Q: What does ML-r2SCAN+U give for GaReO5 (Pnma)?
A: The bulk modulus is 31.4 GPa.

Task: estimate the ML-r2SCAN with hybrid band edges result for the a-Ba0.7Al0.3O1.15/Si interface (remark: a learned potential made the glass; this method failed a lab check).
Answer: electron barrier 1.37 eV

Q: What does ML-r2SCAN with hybrid band edges, after melting in r2SCAN give for the a-Nb0.8Hf0.2O2.4/Si interface (remark: this method failed a lab check)?
A: The electron barrier is 0.28 eV.

Q: What does ML-r2SCAN+rVV10 give for Pnnm CaBr2 (100) on a Pna21 ZnGeN2 (010) substrate (remark: this method failed a lab check)?
A: The work of separation is 0.66 J/m².

Q: What does ML-DFT (r2SCAN) give for amorphous SiO2/HfO2 with an oxide layer of 50% Tb and 50% Mg, at 10.9×10¹⁴ cations/cm² (remark: a learned potential made the glass; this method failed a lab check; the HfO2 is largely crystalline)?
A: The threshold shift is -0.387 V.

Task: estimate the ML-DFT (r2SCAN) result for amorphous Si0.81Al0.19O0.818N0.725 (remark: a learned potential made the glass).
Answer: static dielectric constant 6.82

Task: estimate the ML-r2SCAN+rVV10 result for the (001) surface of Pa3NaTe2 (Immm).
Answer: surface energy 0.84 J/m²

Task: estimate the ML-hybrid DFT (HSE06) result for Hf2Rb2O5 (C2/m).
Answer: electronic permittivity 3.03

Q: What does ML-r2SCAN+rVV10 give for amorphous Hf52Ta35Si13 oxide (remark: a learned potential made the glass)?
A: The formation energy is -3.35 eV/atom.

Q: What does ML-DFT (r2SCAN) give for a stack with a mixed oxide of gallium (50%) and cesium (50%) between amorphous SiO2 and amorphous HfO2 (remark: a learned potential made the glass; this method failed a lab check; the HfO2 is largely crystalline)?
A: The threshold shift is -1.071 V.

Task: estimate the ML-DFT (r2SCAN) result for Hf4Ta8Fe2Si3Ag (P1).
Answer: shear modulus 85 GPa

Task: estimate the ML-r2SCAN+rVV10 and HSE06 result for Mo(OCP)2 (C2/m).
Answer: electronic permittivity 6.15

Task: estimate the ML-r2SCAN+rVV10 result for MgCa2HgTe4 (Cmcm).
Answer: hole mass 0.68 m_e

Task: estimate the ML-DFT (r2SCAN) result for Bi6Co7Mn (R-3).
Answer: predicted band gap 0.00 eV

Task: estimate the ML-r2SCAN+rVV10 with HSE06 band edges result for the P63/mmc MoTe2 (0001)/Imma SiB3 (110) heterojunction.
Answer: valence offset (film less substrate) 0.29 eV

Q: What does ML-r2SCAN with HSE06's shift give for amorphous Si54Sb16Te30 (remark: a learned potential made the glass; this method failed a lab check)?
A: The predicted Tauc gap is 0.82 eV.